Surrogate-model predictions

Calculations on trigonal SrMg$_2$As$_2$ (10-11) with a cubic Lu$_2$O$_3$ (110) overlayer with surrogate r²SCAN+rVV10 yield a work of separation of 1.36 J/m².
With surrogate r²SCAN+rVV10, we obtain for Ca(111) on SrHfO3(001) (orthorhombic perovskite structure) (remark: this method failed a lab check: a work of adhesion's change between two substrates) a work of separation of 1.39 J/m².
With surrogate r²SCAN+rVV10, we obtain for trigonal Ba$_5$Nb$_4$O$_{15}$ (0001) with a cubic LaPd$_3$ (111) overlayer (remark: this method failed a lab check: work of separation) a work of separation of 1.58 J/m².
Calculations on monoclinic Y$_2$MoO$_6$ (100) with a cubic Ba$_3$SnO (100) overlayer with surrogate r²SCAN+rVV10 (remark: this method failed a lab check: work of separation) yield a work of separation of 1.75 J/m².
With surrogate r²SCAN+rVV10, we obtain for Fm-3m CaF2(110) on Fm-3m K2PtCl6(110) a work of separation of 0.22 J/m².
Calculations on cubic GeTe (110) with a cubic ZrMo$_2$ (110) overlayer with surrogate r²SCAN+rVV10 (remark: this method failed a lab check: work of separation) yield a work of separation of 3.2 J/m².
With surrogate r²SCAN+rVV10, we obtain for R-3c NdAlO3(10-14) on Pna21 LiB3O5(100) a work of separation of 1.92 J/m².
With surrogate r²SCAN+rVV10, we obtain for trigonal SiTe$_2$ (0001) with a rhombohedral PtCoO$_2$ (11-20) overlayer a work of separation of 1.26 J/m².
Calculations on P63/mcm Hf5Ge3(10-10) on R-3m Cs2O(10-14) with surrogate r²SCAN+rVV10 (remark: this method failed a lab check: work of separation) yield a work of separation of 1.91 J/m².
With surrogate r²SCAN+rVV10, we obtain for Au (001)/rhenium diboride-type ReB$_2$ (11−20) (remark: this method has passed no lab check, and failed one on pairs that react) a work of separation of 3.11 J/m².
Calculations on Ia-3 Mg3P2(100) on Ibam SiSe2(010) with surrogate r²SCAN+rVV10 yield a work of separation of 0.4 J/m².
With surrogate r²SCAN+rVV10, we obtain for monoclinic ZnAs$_2$ (100) with an orthorhombic V$_2$MoO$_8$ (010) overlayer a work of separation of 0.75 J/m².